RaV10O17 [C2/c]
functional: ML-r2SCAN+U shifted to the HSE06 gap
optical absorption edge at 10 μm⁻¹ (direct transitions only): 1.6 eV

MgTa2N4 [P4122]
functional: ML-r2SCAN
below-gap reflectance: 0.24

Rh2Ni9Ga [C2/m]
functional: ML-r2SCAN
mean imaginary part of the interband dielectric function from 800 to 2500 nm: 61

a-Pb49Ge46As5
functional: ML-r2SCAN+rVV10
remark: a learned potential made the glass
⟨CN⟩: 5